Calculated results with some random noise added

crystal & space group & system & method & remark & result \\
\hline
α-quartz GeO$_2$ & - & F$_{i}$ diffusion, q=+1 & approximate DFT-r2SCAN & - & migration barrier (along [0 0 1]) 1.05 eV \\
polar orthorhombic HfO$_2$ & - & F$_{i}$ diffusion, q=-1 & approximate DFT-HSE06 & - & migration barrier (along [1 0 0]) 0.75 eV \\
TiO2 & I41/amd & In migration by the interstitial mechanism, anatase, charge +3 & approximate DFT-r2SCAN & - & migration barrier (in all three dimensions) 0.65 eV \\
Ga2O3 & C2/m & Mo migration by the interstitial mechanism, β-phase, charge +2, unpaired electrons: 2 & approximate DFT-HSE06 & In r2SCAN a form with the displaced host atom further from the guest, or the host further rearranged, lies up to 0.3 eV below the lowest compact form & migration barrier (along [0 1 0]) 1.61 eV \\
zinc-blende AlAs & - & migration of the Hf$_{Al}$–V$_{Al}$ pair, q=-2 & approximate DFT-r2SCAN & - & migration barrier (in all three dimensions) 1.53 eV \\
zinc-blende CdTe & - & Si$_{i}$ diffusion, q=0 & approximate DFT-r2SCAN & - & migration barrier (in all three dimensions) 0.28 eV \\
hexagonal BN & - & Zr$_{i}$ diffusion, q=+2, unpaired electrons: 2 & approximate DFT-r2SCAN & - & migration barrier (within the (0 0 1) plane) 0.38 eV \\
zinc-blende InP & - & Ni$_{i}$ diffusion, q=0 & approximate DFT-HSE06 & - & migration barrier (in all three dimensions) 1.1 eV \\
wurtzite GaN & - & Ni$_{i}$ diffusion, q=+2, unpaired electrons: 2 & approximate DFT-HSE06 & - & migration barrier (within the (0 0 1) plane) 1.81 eV \\
4H-SiC & - & migration of the O$_{C}$–V$_{C}$ pair, q=+2 & approximate DFT-r2SCAN & - & migration barrier (within the (0 0 1) plane) 4.01 eV \\
wurtzite ZnO & - & Fe$_{i}$ diffusion, q=+2, unpaired electrons: 4 & approximate DFT-HSE06 & - & migration barrier (within the (0 0 1) plane) 0.66 eV \\
rutile SnO$_2$ & - & Zn$_{i}$ diffusion, q=+2 & approximate DFT-HSE06 & The lowest form's or the saddle's largest moves, in the smaller cell and then in HSE06, add up to over 0.8 Å, so HSE06's value is less sure & migration barrier (along [0 0 1]) 0.19 eV \\